| crystal | symmetry | case | functional | remark | E_vac − E_VBM [eV] |
|---|---|---|---|---|---|
| Cd2 Hf3 O22 P5 Pr1 | P4/mmm | (001) surface plane, from the bulk band edges | ML-HSE06 | 4f levels left out | 7.8 |
| AgBe2AlS4 | I-42m | (211) surface, from the bulk band edges | ML-HSE06 | - | 6.7 |
| C1 Mg1 N2 | Pnma | (010) surface plane, from the bulk band edges | ML-r²SCAN | - | 5.7 |
| Ca2NF | R-3m | (0001) surface, from the bulk band edges | ML-HSE06 | - | 4.1 |
| Cu1 F4 Ga1 | P21/c | (100) surface plane, from the bulk band edges | ML-r²SCAN | - | 5.1 |
| La4Lu6Hf10O35 | P-1 | (11-1) surface, from the bulk band edges | ML-r²SCAN | - | 6.5 |
| O5 Te1 Th1 | C2/c | (010) surface plane, from the bulk band edges | ML-HSE06 | - | 8.2 |
| Al1 Be1 La3 S7 | P63 | (10-10) surface plane, from the bulk band edges | ML-HSE06 | - | 5.8 |
| N4 Tb1 Ti1 V1 | P212121 | (211) surface plane, from the bulk band edges | ML-HSE06 | 4f levels left out | 5.7 |
| Cs1 O3 | P21/c | (11-1) surface plane, from the bulk band edges | ML-HSE06 | - | 6.0 |
| B | R-3m | (10-14) surface, from the bulk band edges | ML-HSE06 | - | 5.3 |
| O2 Sn1 Sr1 | Cmcm | (010) surface plane, from the bulk band edges | ML-HSE06 | - | 5.1 |